Source of all values: a machine-learned model estimating the named method's output, not calculations or measurements. Some random noise has been added.

With exchange and correlation described by ML-estimated r²SCAN+rVV10, the work of separation (relaxed separated slabs minus the joined interface, per unit area, with the impurity on its preferred side) for Ag (111) on GeO$_2$ (101) (rutile structure) with sulfur at 0.92 monolayer coverage where the two meet (remark: this method failed a lab check: a work of adhesion's change between two substrates) is 0.4 J/m².
Evaluating the interfacial work of separation (both surfaces relaxed, impurity retained by the one that binds it more strongly) for Cu (111) on TiN (110) (rock salt structure) with sulfur at 7.9 atoms per nm² trapped beneath the film (remark: this method has passed no lab check, and failed one on pairs that react) with ML-estimated r²SCAN+rVV10 gives about 1.9 J/m².
Question: For the Ta (110)/NaCl (001) (rock salt structure) junction incorporating sulfur at a coverage of 1 ML (remark: this method failed a lab check: a work of adhesion's change between two substrates), what is the relaxed work of separation (impurity left on the energetically preferred surface) in ML-estimated r²SCAN+rVV10? Answer: 0.6 J/m².
The ML-estimated r²SCAN+rVV10 functional places the relaxed separation work (lower of the values for leaving the impurity on the film or on the substrate) for an overlayer of Cu (111) on Si-terminated La$_2$SiO$_5$ (010) (X1 oxyorthosilicate structure) with sulfur impurities at 7.3e14 cm⁻² at the buried interface (remark: this method failed a lab check: a work of adhesion's change between two substrates) at about 0.4 J/m².
Evaluating the film-substrate work of separation (including relaxation, with the impurity remaining on the surface where it is more stable) for a film of Ru (0001) on SrF$_2$ (110) (fluorite structure) with 11.7 oxygen atoms per square nanometre at the interface (remark: this method failed a lab check: a work of adhesion's change between two substrates) with ML-estimated r²SCAN+rVV10 gives 0.47 J/m².
When HfO$_2$ (101) (tetragonal zirconia structure) coated with Re (0001), with 6.7 atoms of carbon per square nanometre at the boundary (remark: this method failed a lab check: a work of adhesion's change between two substrates) is treated with ML-estimated r²SCAN+rVV10, the interfacial work of separation (both surfaces relaxed, impurity retained by the one that binds it more strongly) is 1.11 J/m².
The relaxed adhesion energy (work per area to split the interface, minimized over which surface keeps the impurity) for Au (001) deposited over a sheet density of 1.4e15 oxygen atoms per cm² on WO$_3$ (001) (monoclinic tungsten trioxide structure) (remark: not checked against measurements), according to ML-estimated r²SCAN, is 0.1 J/m².
The table lists the ML-estimated r²SCAN+rVV10 work of separation after relaxation for the W (110)/NaF (001) (rock salt structure) junction incorporating 1.1e15 atoms/cm² of aluminum (remark: this method failed a lab check: a work of adhesion's change between two substrates) as 0.6 J/m².
At the ML-estimated r²SCAN level, the relaxed work of separation (cost per unit area of detaching the film, with the impurity on the more favourable face) for Sn (100) deposited over 7.3 atoms of chlorine per square nanometre on ZrN (110) (rock salt structure) (remark: not checked against measurements) is 0.0 J/m².
The separation energy per unit area (after relaxation, impurity kept on the side that minimizes the energy) obtained with ML-estimated r²SCAN for Mo (110) on NbB (111) (CrB structure) with a sheet density of 1.1e15 sulfur atoms per cm² between them (remark: not checked against measurements) is 1.4 J/m².
